BiYO3 (space group R3c) was studied in ML-r²SCAN, where its electronic polarisability equals 10.8 Å³ per formula unit.
Within ML-r²SCAN+rVV10, Sr(111) deposited on calcite-type MgCO3(10−14) (remark: this method failed a lab check) is found to have a contact angle of 54 degrees.
Cr7Pd (space group R-3m) was studied in ML-r²SCAN, where its predicted band gap with spin-orbit coupling equals 0.00 eV.
Within ML-r²SCAN, BeGaCO4 (space group I-4) is found to have a vibrational free energy (200 K) of 98.9 meV/atom.
Within ML-r²SCAN, FrRb2PdF5 (space group P4/mbm) is found to have an electron density of states mass of 26.8 m_e.
Rb6TbSe6ClO22 (space group P4/nmm) (300 K) was studied in ML-r²SCAN, where its frequency below which heat is carried (90%) equals 145 cm-1.
CaTaPO6 (space group P312) was studied in ML-r²SCAN, where its largest harvesting figure equals 3.29 GPa.
Within ML-r²SCAN, In2Zr2SbAs (space group Fm-3m) is found to have an interband ε2 (2 eV) of 19.1.
Fe2Ni3 (space group I4/mmm) was studied in ML-r²SCAN, where its resistivity times mean free path equals 8.0 ×10⁻¹⁶ Ω m².
K2CuF8 (space group P3_121) was studied in ML-r²SCAN + SOC, where its conduction spin splitting coefficient α equals 0.0451 eV Å.
Within ML-r²SCAN+U shifted to the HSE06 gap, Be3V2O7 (space group Cmc2_1) is found to have an efficiency of an ideal solar cell 0.5 μm thick by direct absorption of 8.4 %.
Within ML-r²SCAN+rVV10 with HSE06 band edges, a rhombohedral Tl2O(0001)/tetragonal Si3Ge(110) [diamond structure (100)] stack is found to have a conduction offset (film less substrate) of -0.41 eV.